Approximate values from a learned model (not calculations).

ML-r2SCAN with hybrid band edges predicts that an a-Sc₀.₉Si₀.₁O₁.₅₅/SiGe gate stack (remark: a learned potential made the glass; this method failed a lab check) has a conduction band offset Ec(Sc₀.₉Si₀.₁O₁.₅₅) − Ec(SiGe) of 2.18 eV.

ML-DD-r2SCANH predicts that Ca₃LaN₃ (P6₃/mmc, No. 194) has an estimated band gap Eg of 2.03 eV.

an ML model of the study of adsorption in HSE06+D4 (starting from r2SCAN's structures) gives a CGeZr₂(101̄3) slab (P6₃/mmc, No. 194) an adsorption energy E_ads of CO calculated using HSE06 with the D4 dispersion correction of -2.24 eV.

ML-r2SCAN gives O₆SiTiV (P4₂nm, No. 102) an estimated band gap Eg of 0.87 eV.

ML-r2SCAN with hybrid band edges predicts that amorphous Ga2Zr2O7 on Ge7Sn (remark: a learned potential made the glass; this method failed a lab check) has a conduction band offset Ec(Ga₂Zr₂O₇) − Ec(Ge₇Sn) of 2.21 eV.

ML-r2SCAN+rVV10 gives AlF₄NO (Pbcm, No. 57) a hole effective mass mp* of 6.3 m0.

ML-HSE06 + SOC gives the AlSb₀.₅₆₂₅As₀.₄₃₇₅/Al₀.₄₃₇₅In₀.₅₆₂₅P interface on a (001) InAs substrate (remark: this method failed a lab check) a valence band offset Ev(AlAs₀.₄₃₇₅Sb₀.₅₆₂₅) − Ev(In₀.₅₆₂₅Al₀.₄₃₇₅P) of 0.38 eV.

ML-r2SCAN gives GdZnPb (P63/mmc) a G of 41.9 GPa.

an ML model of the study of adsorption in HSE06+D4 (starting from r2SCAN's structures) gives the (10-1) surface of Ti3ZrC2 (C2/m) a hydrogen adsorption energy E_ads at the HSE06-D4 level of -1.41 eV.

ML-r2SCAN predicts that amorphous B₆Si₇₅Ti₁₉ (remark: a learned potential made the glass) has a formation energy per atom of 0.05 eV atom⁻¹.

ML-HSE06 gives Sr on Ag's site in BaYAgSe3 (Cmcm) (remark: further charges may be stable) a (+/0) CTL above the VBM of 2.07 eV.

ML-r2SCAN+rVV10 gives a CuHgSe₂(103) slab (I4̄2d, No. 122) an E_vac − EF of 5.55 eV.